| Crystal | Method | Remark | Valence offset (film less substrate) [eV] |
|---|---|---|---|
| KLaO2(10-14) with a BP(110) overlayer, coincidence cell 2 | ML-r2SCAN+rVV10 with HSE06 band edges | - | -0.15 |
| BaAgP(0001) with a SrTa2O6(001) overlayer | ML-r2SCAN+rVV10 with HSE06 band edges | - | -4.90 |
| Ba4Sb2O(001) with a Ca2V2O7(101) overlayer | ML-r2SCAN+rVV10 with HSE06 band edges | - | -4.26 |
| TlCl(110) with a NbRuSb(100) overlayer | ML-r2SCAN+rVV10 with HSE06 band edges | - | 1.61 |
| Cmc21 SrBi2Ta2O9(100) on Fm-3m NaCl(110) | ML-r2SCAN+rVV10 with HSE06 band edges | - | 0.62 |
| hexagonal MoTe2(0001) with a BaTiF6(11-20) overlayer | ML-r2SCAN+rVV10 with HSE06 band edges | - | -5.48 |
| TlErS2(0001) with a Ba2BiSbO6(10-14) overlayer | ML-r2SCAN+rVV10 with HSE06 band edges | 4f levels left out | -1.50 |
| Sr2In2O5(100) with a LiI(100) overlayer | ML-r2SCAN+rVV10 with HSE06 band edges | - | -0.63 |
| CuBr(110) with a cubic ZnS(110) overlayer | ML-r2SCAN+rVV10 with HSE06 band edges | - | -1.02 |
| rhombohedral LaAlO3(11-20) with a Sb2TeSe2(0001) overlayer | ML-r2SCAN+rVV10 with HSE06 band edges | - | 2.39 |
| Ca2SnO4(010) with a LiI(110) overlayer | ML-r2SCAN+rVV10 with HSE06 band edges | - | 1.59 |
| MgTe(10-10) with a Ge(110) overlayer | ML-r2SCAN+rVV10 with HSE06 band edges | - | 1.51 |